Surrogate-model predictions

{"compound": "ordered crystalline GaInO4Zn", "space_group": "No. 10", "system": "W interstitial migration, singly positive", "method": "estimated HSE06", "migration barrier [eV]": 1.1}
{"compound": "corundum Al2O3", "space_group": "No. 167", "system": "C interstitial migration, net charge 0", "method": "ML-predicted r2SCAN", "migration barrier [eV]": 2.94}